crystal & space group & theory & reflectance (650 nm) [%] \\
\hline
trigonal La8Zn4Te9P3Rh16 & P-3m1 & ML-r2SCAN & 46.7 \\
Mg2PtRh2 & I41/amd & ML-r2SCAN & 65.0 \\
rhombohedral Sc4OPd2Sn & R-3m & ML-r2SCAN & 43.7 \\
tetragonal Ca4Nb4In2Ir & P4/mmm & ML-r2SCAN & 54.3 \\
tetragonal SrMgAu2Si & I-4m2 & ML-r2SCAN & 58.7 \\
monoclinic PtAuTe4 & C2/m & ML-r2SCAN+rVV10 & 75.1 \\
orthorhombic Sr14NbGe28Pt36 & Fmmm & ML-r2SCAN & 54.1 \\
YScAs2 & R-3m & ML-r2SCAN & 41.3 \\
hexagonal Mg2RhGa & P63/mmc & ML-r2SCAN & 53.5 \\
CaAu3 & R-3m & ML-r2SCAN & 71.6 \\
monoclinic Ca2MgZn2 & C2/c & ML-r2SCAN & 80.6 \\
cubic CaAu2Sn & Fm-3m & ML-r2SCAN & 84.0 \\
CoCuAs & P4/nmm & ML-r2SCAN & 48.6 \\
YSc2Au4Ga & R-3m & ML-r2SCAN & 60.5 \\
Zn2Cu4Ni3BiRh12 & I4/mmm & ML-r2SCAN & 69.6 \\
Hf3Mg3Sn2 & Cmmm & ML-r2SCAN & 53.7 \\